Machine-learning estimates for known or invented materials

Compound & Functional & Remark & Conduction band offset (insulator relative to the semiconductor) [eV] \\
\hline
Si with a GeO₁.₇₁N₀.₁₉ overlayer & ML-r²SCAN with hybrid band edges & a learned potential made the glass; this method failed a lab check & 0.45 \\